Predictions of a model fitted to DFT for materials that may not exist (not first-principles results)

[ML-r2SCAN with HSE06 band edges] Cu2ZnSiSSe3 [P2_1/c], Sb incorporated on the Se sublattice, in the growth that favours it most (remark: further charges may be stable): formation energy with Fermi level in mid gap = 1.3 eV
[ML-r²SCAN] ScTiPt2 [P2_1/m]: shear modulus = 49 GPa
[ML-r2SCAN+rVV10] LaMg (110) (Pm-3m) on GeO2 (100) (P4_2/mnm) (remark: this method failed a lab check): work of separation = 3.4 J/m²
[ML-HSE06] YCrSe3(001) surface [Pnma], from the bulk band edges: ionization potential = 5.3 eV
[ML-r2SCAN+rVV10] two-layer GaTe slab (remark: this method failed a lab check): work of separation = 0.23 J/m²
[ML-r2SCAN+rVV10] a-Si0.86Ca0.14O1.86 (remark: a learned potential made the glass): Young's modulus = 66 GPa
[ML-r2SCAN with HSE06's shift] amorphous magnesium silicon aluminum strontium oxynitride (Si/(Mg+Si+Al+Sr) = 0.3, Al/(Mg+Si+Al+Sr) = 0.22, Sr/(Mg+Si+Al+Sr) = 0.1, N/(N+O) = 0.87) (remark: a learned potential made the glass; this method failed a lab check): estimated Tauc gap = 3.8 eV
[ML-r²SCAN] NaCrSnS4 [Pm], Sn–Na antisite pair, charge: 0: energy to exchange two nearby atoms = 1.6 eV